Approximate values: calculated results with some random noise added.

Evaluating the Eb ((C_O–Sr_Hf)′′′ formed from C_O′ + Sr_Hf′′, positive if bound) for a nearest-neighbor Sr_Hf–C_O pair in monoclinic HfO2 (P21/c) with approximate HSE gives -1.32 eV.
With approximate HSE, the Eb (Fermi energy at mid-gap, positive if bound) for a nearest-neighbor Sn_Si–F_O pair in α-quartz SiO2 is 0.49 eV.
Approximate PBE0 predicts the Eb ((Al_Si–Al_Si)′′ formed from Al_Si′ + Al_Si′, positive if bound) for Al on Si's site next to Al on Si's site in β-Si3N4 (P63/m) to be about -1.22 eV.
The entry for a nearest-neighbor H_i–W_In pair in bixbyite In2O3 (Ia-3) records the approximate PBE0 Eb ((W_In–H_i)^•••• formed from W_In^••• + H_i^•, positive if bound) as -0.44 eV.
The Eb ((F_i–H_i)^× formed from F_i′ + H_i^•, positive if bound) obtained with approximate r²SCAN for interstitial F next to interstitial H in monoclinic HfO2 (P21/c) (remark: F_i–H_i can rearrange into a lower defect; F_i can rearrange into a lower defect) is 1.00 eV.
The entry for a nearest-neighbor V_Ga–Sn_Ga pair in indium gallium zinc oxide (InGaZnO4) (P2/m, ordered alloy) (remark: v_Ga can rearrange into a lower defect) records the approximate HSE Eb ((Sn_Ga–V_Ga)′′ formed from Sn_Ga^• + V_Ga′′′, positive if bound) as 1.3 eV.
Method: approximate PBE0; property: Eb ((Mg_Hf–Mg_Hf)′′ formed from Mg_Hf′′ + Mg_Hf^×, positive if bound); structure: a nearest-neighbor Mg_Hf–Mg_Hf pair in monoclinic HfO2 (P21/c); value: 0.3 eV.
